Estimates from a network trained on simulations for real and hypothetical materials (not calculations).

We ran ML-BEEF-vdW, on RPBE's structures on the (130) surface of Zr4InN2 (space group Cmcm) and found that its CO adsorption energy (BEEF-vdW) is -2.38 eV.

When a (0001) slab of Bi<sub>3</sub>PSe<sub>6</sub> (space group R-3m, rhombohedral) is calculated with an ML model of the study of adsorption in HSE06+D4 (starting from r2SCAN's structures), the ΔE<sub>ads</sub>(CO) at the HSE06-D4 level is -0.16 eV.

When a (001) slab of C<sub>18</sub>H<sub>6</sub>F<sub>6</sub>N<sub>2</sub>O<sub>4</sub> (space group P2<sub>1</sub>/c, monoclinic) is calculated with an ML model of the study of adsorption in HSE06+D4 (starting from r2SCAN's structures), the energy change on oxygen adsorption using the HSE06 hybrid functional with Grimme's D4 dispersion is 2.80 eV.

When a (20-1) slab of hafnium nickel silicide Hf<sub>3</sub>NiSi<sub>3</sub> (space group C2/m, monoclinic) is calculated with an ML model of the study of adsorption in HSE06 (starting from r2SCAN+rVV10's structures), the CO adsorption energy (HSE06) is -2.13 eV.

We ran ML-RPBE on the (10-14) surface of CrCo3Ga2 (space group P-3m1) and found that its N adsorption energy (RPBE) is -0.96 eV.

We ran ML-RPBE on the (110) surface of Ir4W5 (space group I4/mmm) and found that its C adsorption energy (RPBE) is 1.16 eV.

When a (100) slab of titanium tungsten nitride Ti<sub>8</sub>WN<sub>7</sub> (space group Fm-3m, cubic) is calculated with an ML model of the study of adsorption in HSE06 (starting from r2SCAN's structures), the CO adsorption energy (HSE06) is -2.79 eV.

When the (01-12) surface of ThMo6Te8 (space group R-3) is calculated with ML-RPBE, the CO adsorption energy (RPBE) is -1.14 eV.

We ran ML-RPBE on a (10-11) slab of scandium magnesium telluride Sc<sub>4</sub>MgTe<sub>7</sub> (space group P-3m1, trigonal) and found that its O adsorption energy (RPBE) is -0.11 eV.

We ran an ML model of the study of adsorption in HSE06+D4 (starting from r2SCAN's structures) on a (0001) slab of calcium titanium carbide Ca<sub>2</sub>Ti<sub>5</sub>C<sub>3</sub> (space group R-3m, rhombohedral) and found that its ΔE<sub>ads</sub>(OH) at the HSE06-D4 level is -2.94 eV.

We ran ML-RPBE on a (110) slab of intermetallic TaW<sub>2</sub>Mo (space group Fm-3m, cubic) and found that its OH adsorption energy (RPBE) is -1.23 eV.

When a (130) slab of neodymium scandium telluride NdScTe<sub>6</sub> (space group C2/m, monoclinic) is calculated with ML-RPBE, the H adsorption energy (RPBE) is 0.43 eV.

When a (001) slab of aluminium niobate (space group C2/m, monoclinic) is calculated with an ML model of the study of adsorption in HSE06+D4 (starting from r2SCAN's structures), the energy change on sulfur adsorption using the HSE06 hybrid functional with Grimme's D4 dispersion is 1.05 eV.

We ran an ML model of the study of adsorption in HSE06+D4 (starting from r2SCAN's structures) on a (120) slab of triphosphorus pentanitride (space group Pnnm, orthorhombic) and found that its ΔE<sub>ads</sub>(CO) at the HSE06-D4 level is -1.09 eV.

We ran ML-RPBE on the (130) surface of YGa (space group Cmcm) and found that its N adsorption energy (RPBE) is -1.31 eV.

We ran an ML model of the study of adsorption in HSE06 (starting from r2SCAN's structures) on a (100) slab of palladium selenide Pd<sub>29</sub>Se<sub>4</sub> (space group P-42m, tetragonal) and found that its CO adsorption energy (HSE06) is -2.03 eV.